Surrogate-model predictions

Task: estimate the surrogate HSE06 result for Ca in place of one B atom paired with a C interstitial in zinc-blende BN.
Answer: binding energy of the pair in charge state -1 1.15 eV

Task: estimate the estimated HSE06 result for the 1NN complex of Sb substituting for Be with a single Na atom replacing Be in wurtzite BeO.
Answer: association energy for Na_Be(-1) + Sb_Be(+1) → Na_Be–Sb_Be(0) 0.79 eV

Q: What does ML-predicted HSE06 give for the nearest-neighbour configuration of a single Zr atom replacing Ce and N at a site normally held by O in fluorite CeO2?
A: The binding energy (positive if they attract) (N_O(+5) + Zr_Ce(0) → N_O–Zr_Ce(+5)) is 0.91 eV.

Q: What does ML-estimated HSE06 give for a complex of one Ge atom in place of a host Al atom and I substituting for N at nearest-neighbour separation in wurtzite AlN (P63mc)?
A: The E_B (neutral) is 1.92 eV.

Q: What does ML-estimated HSE06 give for substitutional C on the La sublattice paired with a vacant O site in hexagonal La2O3?
A: The energy lowering upon pairing, C_La(-3) + v_O(0) → C_La–v_O(-3) is 1.81 eV.

Q: What does ML-estimated HSE06 give for an extra, interstitial Cl atom next to an extra, interstitial F atom in 4H-SiC (P63mc)?
A: The binding energy of the -2 complex is 0.27 eV.

Task: estimate the surrogate HSE06 result for Fe replacing a Ga atom next to a Cu_i interstitial in β-Ga2O3 (C2/m).
Answer: binding energy (positive if they attract) (Fermi level at the host's own trapped hole's level) -0.21 eV

Task: estimate the ML-estimated HSE06 result for the nearest-neighbour configuration of the Fe interstitial and the K_i defect in zinc-blende CdTe (F-43m).
Answer: binding energy at E_F = mid-gap -0.08 eV

Task: estimate the estimated HSE06 result for O on P's site next to Re on In's site in zinc-blende InP.
Answer: binding energy for O_P(+1) + Re_In(+1) → O_P–Re_In(+2) 0.06 eV

Task: estimate the ML-predicted HSE06 result for a complex of Be at an Al site and Zr in place of one Al atom in alpha-Al2O3 (R-3c).
Answer: binding energy of the pair in charge state -2 -0.04 eV

Task: estimate the ML-estimated HSE06 result for the first-neighbour pair formed by a single Mg atom replacing Zn and one Ti atom in place of a host Zn atom in InGaZnO4 (P2/m) (an ordered alloy).
Answer: binding energy at E_F = the valence band's top 0.05 eV

Q: What does ML-HSE06 give for Ag on Si's site next to interstitial C in c-Si?
A: The neutral complex dissociation energy is 1.44 eV.

Q: What does estimated HSE06 give for the first-neighbour pair formed by one Ni atom in an interstitial position and the Y-on-Ge substitution in zinc-blende SiGe (an ordered alloy)?
A: The binding energy (positive if they attract) (Y_Ge(0) + Ni_i(0) → Y_Ge–Ni_i(0)) is 0.68 eV.

Q: What does surrogate HSE06 give for the Be_Si-V_Si complex in β-Si3N4?
A: The energy gain upon Be_Si(-2) + v_Si(-2) → Be_Si–v_Si(-4) is -1.3 eV.

Q: What does ML-estimated HSE06 give for a single Na atom replacing Zn adjacent to Cr at an interstitial site in wurtzite ZnO (P63mc)?
A: The neutral binding energy is 3.23 eV.

Q: What does ML-predicted HSE06 give for In on Zr's site next to a vacancy of Zr in zircon-type ZrSiO4?
A: The Fermi-level-dependent binding energy at mid-gap is -1.14 eV.

Q: What does ML-HSE06 give for Zr substituting for Sc adjacent to C occupying one O site in cubic Sc2O3 (Ia-3)?
A: The complex binding energy for total charge -1 is 1.24 eV.

Task: estimate the ML-predicted HSE06 result for Hf on Ge's site next to Sb on Ge's site in rutile GeO2 (P42/mnm).
Answer: pair binding energy at total charge +1 0.04 eV

Q: What does ML-estimated HSE06 give for a nearest-neighbor pair of a N atom occupying an O site and As replacing a Ti atom in antiferrodistortive SrTiO3?
A: The binding energy of the +5 complex is 0.39 eV.

Q: What does ML-predicted HSE06 give for Zn on the Al sublattice next to one H atom in an interstitial position in zinc-blende AlAs?
A: The binding energy (positive if they attract) (between neutral defects) is 2.37 eV.

Task: estimate the ML-estimated HSE06 result for the Mo_Hf substitutional defect in the first coordination shell of Lu occupying one Hf site in monoclinic HfO2 (P21/c).
Answer: association energy for Lu_Hf(-1) + Mo_Hf(0) → Lu_Hf–Mo_Hf(-1) 0.06 eV

Task: estimate the ML-estimated HSE06 result for a complex of hafnium on the calcium site and a lithium atom at an interstitial site in CaF2 (Fm-3m).
Answer: binding energy of the +1 complex 0.55 eV

Q: What does ML-predicted HSE06 give for a nearest-neighbor pair of a H atom at an interstitial site and a vacant O site in alpha-quartz SiO2?
A: The binding energy when E_F lies at the conduction band's bottom is 0.14 eV.

Q: What does ML-predicted HSE06 give for Sr on W's site next to a vacancy of Se in bulk 2H-WSe2?
A: The equilibrium binding energy at the valence band's top is 1.6 eV.

Q: What does ML-estimated HSE06 give for the 1NN complex of substitutional Si on the In site with Ag on the In sublattice in bixbyite In2O3?
A: The binding energy (positive if they attract) (Ag_In(+1) + Si_In(+1) → Ag_In–Si_In(+2)) is 0.51 eV.

Q: What does ML-estimated HSE06 give for Se occupying one S site adjacent to the Re-on-W substitution in bulk 2H-WS2?
A: The binding energy (positive if they attract) (Re_W(0) + Se_S(0) → Re_W–Se_S(0)) is -0.06 eV.

Task: estimate the ML-HSE06 result for La on Hf's site next to N on O's site in zircon-type HfSiO4.
Answer: binding energy (positive if they attract) (between neutral defects) 1.66 eV

Task: estimate the estimated HSE06 result for the 1NN complex of C substituting for O with Te occupying one O site in monoclinic ZrO2.
Answer: charge-neutral pair binding energy 1.93 eV

Q: What does ML-HSE06 give for a complex of Zn at a La site and Zr replacing a La atom in rhombohedral LaAlO3 (R-3c)?
A: The neutral complex dissociation energy is 4.55 eV.

Task: estimate the ML-estimated HSE06 result for interstitial H and an interstitial C atom on neighbouring sites in HfZrO4 (Pc) (an ordered alloy).
Answer: Fermi-level-dependent binding energy at mid-gap -0.3 eV

Task: estimate the ML-estimated HSE06 result for one Si atom in place of a host C atom immediately neighbouring a single Sb atom replacing C in diamond (C).
Answer: E_B (neutral) -2.56 eV

Task: estimate the ML-estimated HSE06 result for a single Ba atom replacing Ga immediately neighbouring Mn substituting for Ga in hexagonal GaN.
Answer: charge-neutral pair binding energy 1 eV